* amorphous Al85Zr15 alloy (2.525 g/cc): ML-r2SCAN+rVV10 (remark: a learned potential made the glass) ΔE_form 0.04 eV atom⁻¹
* P3I28F (P-421m): ML-DD-RSH-CAM with spin-orbit coupling predicted band gap Eg 2.19 eV
* Ca4As2O (001)/NaRhO2 (10-14) interface: ML-r2SCAN+rVV10 (remark: this method failed a lab check) work of separation 1.26 J/m2
* two-layer ZrPI slab: ML-r2SCAN+rVV10 (remark: this method failed a lab check) work of separation 0.277 J/m2
* Ni2Si/GaN (000-1) interface: ML-r²SCAN interfacial energy σ 2.00 J/m2
* Rb2BaCu (P-3m1), (21-32) surface: ML-PBEsol work function Φ 2.14 eV
* In3B4 (P-1), B migration by the vacancy mechanism, path: the easiest: ML-r2SCAN on a learned potential's paths migration barrier 1.33 eV
* amorphous 58.8TiO2–28.2TeO2–13Y2O3 (mol%): an ML model of a learned potential mass density 4.68 g/cc